Surrogate-model predictions

According to ML-HSE06, W on Zr's site next to interstitial N in monoclinic ZrO2 [P21/c] (remark: shallow levels aren't counted) has a (1+/3+) transition level above the valence band of 1.94 eV.
According to surrogate HSE06, Sr at the W position adjacent to the H interstitial in 2H-WS2 has a binding energy of the complex for neutral defects (isolated defects minus complex) of 1.97 eV.
According to ML-HSE06, K at the Al position adjacent to La at the Al position in α-Al2O3 has a binding energy of the complex for K(Al)^{0} + La(Al)^{0} ⇌ (K(Al)-La(Al))^{0} (isolated defects minus complex) of 0.97 eV.
At the surrogate HSE06 level, interstitial Li next to interstitial Ni in diamond cubic Si [Fd-3m] shows a binding energy of the complex for Li(i)^{1+} + Ni(i)^{0} ⇌ (Li(i)-Ni(i))^{1+} (isolated defects minus complex) of 0.08 eV.
According to surrogate HSE06, Hf at the Be position adjacent to Ta at the Be position in wurtzite BeO (remark: shallow levels aren't counted) has a (2−/1−) double acceptor level below the conduction band of 1.08 eV.
At the estimated HSE06 level, O at the N position adjacent to a Ga interstitial in wurtzite GaN [P6_3mc, #186] shows a binding energy of the complex for neutral defects (isolated defects minus complex) of 0.82 eV.
According to surrogate HSE06, Cl at the Si position adjacent to F at the C position in 4H-SiC has a binding energy of the complex for neutral defects (isolated defects minus complex) of 3.84 eV.
At the ML-HSE06 level, P at the In position adjacent to the H interstitial in bixbyite In2O3 [Ia-3, #206] shows a binding energy of the complex for P(In)^{2+} + H(i)^{1+} ⇌ (P(In)-H(i))^{3+} (isolated defects minus complex) of 0.14 eV.